MnFe2Ni6Pt3 [P-6m2] by ML-DFT (r2SCAN) → orientation-averaged linear expansion coefficient α(300 K) 11.0 ×10⁻⁶ K⁻¹
AgZnAlSe3 [No. 8] by ML-DFT (r2SCAN) → orientation-averaged linear expansion coefficient α(300 K) 7.0 ×10⁻⁶ K⁻¹
K3Ag3Bi2 [No. 129] by ML-r²SCAN+rVV10, quasi-harmonic to first order → r²SCAN orientation-averaged coefficient of linear thermal expansion at 300 K 27.0 ×10⁻⁶ K⁻¹
ZrTaGa [No. 189] by ML-r²SCAN, quasi-harmonic to first order → r²SCAN orientation-averaged coefficient of linear thermal expansion at 300 K 7.3 ×10⁻⁶ K⁻¹
ScNiZn4 [No. 51] by ML-DFT (r2SCAN) → orientation-averaged linear expansion coefficient α(300 K) 15.5 ×10⁻⁶ K⁻¹
Rb3OI [Pm-3m] by ML-r²SCAN, quasi-harmonic to first order → r²SCAN orientation-averaged coefficient of linear thermal expansion at 300 K 29.8 ×10⁻⁶ K⁻¹
Nb36Al10Cr3Pd5C18 [No. 164] by ML-r²SCAN, quasi-harmonic to first order → r²SCAN orientation-averaged coefficient of linear thermal expansion at 300 K 6.6 ×10⁻⁶ K⁻¹
FeZnTa2 [No. 119] by ML-r²SCAN, quasi-harmonic to first order → r²SCAN orientation-averaged coefficient of linear thermal expansion at 300 K 7.6 ×10⁻⁶ K⁻¹
La3Al5O12 garnet by ML-DFT (r2SCAN) → orientation-averaged linear expansion coefficient α(300 K) 7.0 ×10⁻⁶ K⁻¹
VCu3Au12 [No. 87] by ML-r²SCAN, quasi-harmonic to first order → r²SCAN orientation-averaged coefficient of linear thermal expansion at 300 K 17.3 ×10⁻⁶ K⁻¹
Sc6WO12 [No. 148] by ML-DFT (r2SCAN) → orientation-averaged linear expansion coefficient α(300 K) 7.2 ×10⁻⁶ K⁻¹
copper(II) phosphate [No. 2] by ML-DFT (r2SCAN) → orientation-averaged linear expansion coefficient α(300 K) 9.0 ×10⁻⁶ K⁻¹
Sc3ZnC [No. 221] by ML-r²SCAN, quasi-harmonic to first order → r²SCAN orientation-averaged coefficient of linear thermal expansion at 300 K 8.4 ×10⁻⁶ K⁻¹
Al2GaO4 [No. 227] by ML-r²SCAN, quasi-harmonic to first order → r²SCAN orientation-averaged coefficient of linear thermal expansion at 300 K 8.6 ×10⁻⁶ K⁻¹
Sb2H24C8BrN2Cl [No. 143] by ML-r²SCAN+rVV10, quasi-harmonic to first order → r²SCAN orientation-averaged coefficient of linear thermal expansion at 300 K 26.6 ×10⁻⁶ K⁻¹
LaZnAs [No. 189] by ML-r²SCAN, quasi-harmonic to first order → r²SCAN orientation-averaged coefficient of linear thermal expansion at 300 K 14.1 ×10⁻⁶ K⁻¹
Sn4Pt6O19 [No. 197] by ML-r²SCAN, quasi-harmonic to first order → r²SCAN orientation-averaged coefficient of linear thermal expansion at 300 K 5.4 ×10⁻⁶ K⁻¹
barium aluminate [No. 19] by ML-DFT (r2SCAN) → orientation-averaged linear expansion coefficient α(300 K) 7.8 ×10⁻⁶ K⁻¹
manganese carbonate [No. 167] by ML-r²SCAN+U → orientation-averaged linear expansion coefficient α(300 K) 9.7 ×10⁻⁶ K⁻¹
CeFeH5 [Immm] by ML-r²SCAN, quasi-harmonic to first order → r²SCAN orientation-averaged coefficient of linear thermal expansion at 300 K 13.5 ×10⁻⁶ K⁻¹
ZrNi4Al [No. 147] by ML-r²SCAN, quasi-harmonic to first order → r²SCAN orientation-averaged coefficient of linear thermal expansion at 300 K 10.8 ×10⁻⁶ K⁻¹
NaCl-type hafnium monoxide by ML-DFT (r2SCAN) → orientation-averaged linear expansion coefficient α(300 K) 8.7 ×10⁻⁶ K⁻¹
Zn4SiN4 [No. 186] by ML-r²SCAN, quasi-harmonic to first order → r²SCAN orientation-averaged coefficient of linear thermal expansion at 300 K 7.6 ×10⁻⁶ K⁻¹
WCo3 [R-3m] by ML-DFT (r2SCAN) → orientation-averaged linear expansion coefficient α(300 K) 9.7 ×10⁻⁶ K⁻¹